Formula & Method & Remark & Result \\
\hline
Si0.28125Ge0.71875/Si0.46875Ge0.53125 on Si0.75Ge0.25(110) & ML-HSE06 + SOC & this method failed a lab check & barrier height for electrons going from Si$_{0.28125}$Ge$_{0.71875}$ to Si$_{0.46875}$Ge$_{0.53125}$ 0.0 eV \\
InP/AlSb heterojunction grown on InAs(001) & ML-HSE06 + SOC & this method failed a lab check & barrier height for electrons going from InP to AlSb 0.9 eV \\
Cd$_{0.875}$Mg$_{0.125}$S$_{0.75}$Te$_{0.25}$/Zn$_{x}$Mg$_{1-x}$S (x = 0.0625) heterojunction grown on GaAs(001) & ML-HSE06 + SOC & this method failed a lab check & barrier height for electrons going from Cd$_{0.875}$Mg$_{0.125}$S$_{0.75}$Te$_{0.25}$ to Zn$_{0.0625}$Mg$_{0.9375}$S 1.2 eV \\
Ge0.96875Sn0.03125/Si0.84375Ge0.15625 on Si0.5Ge0.5(001) & ML-HSE06 + SOC & this method failed a lab check & barrier height for electrons going from Ge$_{0.96875}$Sn$_{0.03125}$ to Si$_{0.84375}$Ge$_{0.15625}$ -0.5 eV \\
GaAs/In$_{0.3125}$Al$_{0.5625}$Ga$_{0.125}$P heterojunction grown on Ge(110) & ML-HSE06 + SOC & this method failed a lab check & barrier height for electrons going from GaAs to In$_{0.3125}$Al$_{0.5625}$Ga$_{0.125}$P 0.1 eV \\
In$_{0.1875}$Al$_{0.5625}$Ga$_{0.25}$As/Si$_{0.28125}$Ge$_{0.59375}$Sn$_{0.125}$ heterojunction grown on GaAs(110) & ML-HSE06 + SOC & this method failed a lab check & barrier height for electrons going from In$_{0.1875}$Al$_{0.5625}$Ga$_{0.25}$As to Si$_{0.28125}$Ge$_{0.59375}$Sn$_{0.125}$ -0.3 eV \\
GaAs$_{1-x}$Sb$_{x}$ (x = 0.3125)/AlAs$_{1-x}$P$_{x}$ (x = 0.25) heterojunction grown on InP(001) & ML-HSE06 + SOC & this method failed a lab check & barrier height for electrons going from GaAs$_{0.6875}$Sb$_{0.3125}$ to AlAs$_{0.75}$P$_{0.25}$ 0.1 eV \\
InAs/In$_{0.5}$Ga$_{0.5}$As$_{0.6875}$Sb$_{0.3125}$ heterojunction grown on InAs(001) & ML-HSE06 + SOC & this method failed a lab check & barrier height for electrons going from InAs to In$_{0.5}$Ga$_{0.5}$As$_{0.6875}$Sb$_{0.3125}$ 0.2 eV \\
In$_{x}$Ga$_{1-x}$As (x = 0.125)/InAs$_{1-x}$P$_{x}$ (x = 0.875) heterojunction grown on GaAs(001) & ML-HSE06 + SOC & this method failed a lab check & barrier height for electrons going from In$_{0.125}$Ga$_{0.875}$As to InAs$_{0.125}$P$_{0.875}$ -0.1 eV \\
AlAs/In$_{0.4375}$Al$_{0.5625}$As$_{0.875}$P$_{0.125}$ heterojunction grown on In$_{0.75}$Ga$_{0.25}$As(110) & ML-HSE06 + SOC & this method failed a lab check & barrier height for electrons going from AlAs to In$_{0.4375}$Al$_{0.5625}$As$_{0.875}$P$_{0.125}$ -0.2 eV \\
AlAs0.4375P0.5625/Zn0.875Mg0.125Se on In0.375Al0.625As(001) & ML-HSE06 + SOC & this method failed a lab check & barrier height for electrons going from AlAs$_{0.4375}$P$_{0.5625}$ to Zn$_{0.875}$Mg$_{0.125}$Se 0.1 eV \\
GaAs$_{1-x}$Sb$_{x}$ (x = 0.75)/In$_{0.6875}$Ga$_{0.3125}$As$_{0.625}$Sb$_{0.375}$ heterojunction grown on GaSb(001) & ML-HSE06 + SOC & this method failed a lab check & barrier height for electrons going from GaAs$_{0.25}$Sb$_{0.75}$ to In$_{0.6875}$Ga$_{0.3125}$As$_{0.625}$Sb$_{0.375}$ -0.4 eV \\